These calculated values have been blurred a little, so none is exact

Within approximate HSE06, a complex of nitrogen replacing an oxygen atom and a vacancy on the oxygen site in quartz-type GeO2 (remark: N_O–v_O(0) has rearranged away from the named sites) is found to have a binding energy with pair and constituents neutral of 1.41 eV.
A nearest-neighbor pair of magnesium replacing a hafnium atom and gallium substituting for hafnium in HfZrO4 (Pc) (an ordered alloy) was studied in approximate HSE06 (remark: the host may rearrange around Ga_Hf–Mg_Hf(+2); the host may rearrange around Ga_Hf(+1); the host may rearrange around Mg_Hf(+1); a lower state of Mg_Hf(+1) may be missing), where its binding energy for E_F pinned at the host's own trapped hole's level equals 1.07 eV.
The P monovacancy as a nearest neighbour of the O-on-P substitution in zinc-blende GaP was studied in approximate HSE06 (remark: the host may rearrange around O_P–v_P(0); O_P–v_P can rearrange into a lower defect; v_P can rearrange into a lower defect), where its neutral complex dissociation energy equals 1.48 eV.
Si at a Hf site beside an In_Hf substitution in monoclinic HfO2 was studied in approximate HSE06, where its energy lowering upon pairing, In_Hf(-1) + Si_Hf(0) → In_Hf–Si_Hf(-1) equals 0.79 eV.
Substitutional Al on the Zn sublattice paired with a Mg_Zn substitution in crystalline InGaZnO4, with Ga and Zn ordered in rows was studied in approximate HSE06, where its binding energy (positive if they attract) (Al_Zn(+1) + Mg_Zn(0) → Al_Zn–Mg_Zn(+1)) equals -0.34 eV.
The Ge_In-W_In pair in bixbyite In2O3 was studied in approximate HSE06, where its binding energy (positive if they attract) (Fermi level at the host's own trapped hole's level) equals -0.6 eV.
Within approximate HSE06, a complex of Al substituting for Ga and N at an O site in monoclinic Ga2O3 is found to have a fixed-charge binding energy (q = 0) of -0.04 eV.
Sn substituting for Si as a nearest neighbour of F at a site normally held by O in alpha-quartz SiO2 (P3221) was studied in approximate HSE06, where its binding energy (positive if they attract) (F_O(+1) + Sn_Si(0) → F_O–Sn_Si(+1)) equals 0.73 eV.
Within approximate HSE06, the first-neighbour pair formed by Ga on the Zr sublattice and the Al-on-Zr substitution in monoclinic ZrO2 (P21/c) is found to have a binding energy of the neutral pair of 1.97 eV.
The Hf-on-Si substitution adjacent to the Si-on-N substitution in β-Si3N4 was studied in approximate HSE06 (remark: Hf_Si–Si_N(+4) may not be converged), where its energy lowering upon pairing, Hf_Si(0) + Si_N(+2) + 2 h⁺ → Hf_Si–Si_N(+4) equals 3.4 eV.
Within approximate HSE06, the La_Sr-V_O complex in tetragonal SrTiO3 (I4/mcm) (remark: sensitive to the host's soft mode; the perfect host can distort, which the reference lacks) is found to have a neutral complex dissociation energy of 0.26 eV.
Within approximate HSE06, a nearest-neighbor pair of Hf on the Al site and substitutional Hf on the Al sublattice in wurtzite AlN is found to have a pair binding energy for a Fermi level at the valence band's top of -0.38 eV.
The N_O-Sc_Mg complex in rock-salt MgO was studied in approximate HSE06, where its binding energy of the +2 complex equals -0.26 eV.
Within approximate HSE06, the As_B-V_B pair in c-BAs is found to have a reaction energy gain for As_B(+1) + v_B(-2) → As_B–v_B(-1) of 2.41 eV.
Within approximate HSE06, one Ga atom in place of a host Sn atom paired with a vacancy left by a missing O atom at nearest-neighbour distance in rutile SnO2 is found to have a binding energy, neutral complex from neutral partners of 2.4 eV.
Within approximate HSE06, one N atom in place of a host S atom directly beside substitutional Ta on the Mo site in bulk 2H-MoS2 is found to have a binding energy for N_S(-1) + Ta_Mo(-1) → N_S–Ta_Mo(-2) of -0.69 eV.